Crystal; Space group; Case; Method; Remark; Result
AlF6LiYb; P-3; -; ML-r²SCAN; -; hole effective mass 48 m₀
Ba2CaNbIn4Pd8; P-6m2; (20-21) surface; ML-r²SCAN; -; E_surf 0.92 J m-2
BaMg2Rh9; R-3m; -; ML-r²SCAN; -; formation enthalpy -0.16 eV/atom
Ag4AsSn2; Pbam; -; ML-r²SCAN; -; bulk elastic modulus 72 GPa
MnPd; P6_3/mmc; (10-11) surface plane; ML-GGA-PBEsol; -; E_surf 1.93 J m-2
WSe2(0001) covered by BaSiN2(010); -; -; ML-r²SCAN+rVV10 with HSE06 band edges; -; hole barrier from BaSiN2 into WSe2 0.65 eV
amorphous 48.1Al2O3-51.9TiO2 (mol%); -; -; ML-r²SCAN+rVV10; a learned potential made the glass; energy of formation -3.25 eV/atom
GdAlO3; Pnma; (121) surface; ML-r²SCAN+U; -; ionization potential (IP) 6.69 eV